Estimated by a model fitted to DFT

PdAs2(100) covered by Fe(100) / surrogate r2SCAN+rVV10 / separation work 2.78 J m-2
ScB2(11-20) covered by Pd7Se4(100) / surrogate r2SCAN+rVV10 / separation work 3.74 J m-2
ScF3(100) covered by Rb2HgO2(001) / surrogate r2SCAN+rVV10 / separation work 0.27 J m-2
CaCl2(100) covered by YAg(100) / surrogate r2SCAN+rVV10 (remark: this method failed a lab check: work of separation) / separation work 0.61 J m-2
La2Pd2O5(110) covered by monoclinic MoO2(010) / surrogate r2SCAN+rVV10 (remark: this method failed a lab check: work of separation) / separation work 1.52 J m-2
La(001)/Si-terminated Ti3SiC2(0001) stack / surrogate r2SCAN+rVV10 (remark: this method has passed no lab check, and failed one on pairs that react) / ideal work of separation (W_sep) 3.13 J m-2
BiInO3(100) covered by MgS(100) / surrogate r2SCAN+rVV10 / separation work 0.86 J m-2
SrZn2P2(0001) covered by VTc(111) / surrogate r2SCAN+rVV10 (remark: this method failed a lab check: work of separation) / separation work 3.27 J m-2
P21/c BaO2H2(001) on Pmn21 Cu2HgSiSe4(010) / surrogate r2SCAN+rVV10 / separation work 0.59 J m-2
BaCu4S3(010) covered by LaCd(100) / surrogate r2SCAN+rVV10 (remark: this method failed a lab check: work of separation) / separation work 1.5 J m-2
Pm-3m PdCu3(100) on Im-3m Fe(100) / surrogate r2SCAN+rVV10 / separation work 3.05 J m-2
Ti4O5(100) covered by Zr2Si(101) / surrogate r2SCAN+rVV10 / separation work 2.76 J m-2
TiGa3(101) covered by ScPt3(111) / surrogate r2SCAN+rVV10 / separation work 3.67 J m-2
HoTl(110) covered by NbGa3(001) / surrogate r2SCAN+rVV10 / separation work 2.41 J m-2
Zr5Si3(10-10) covered by TiIr3(100) / surrogate r2SCAN+rVV10 / separation work 5.92 J m-2
TiAl(110) covered by TmIn3(100) / surrogate r2SCAN+rVV10 / separation work 2.4 J m-2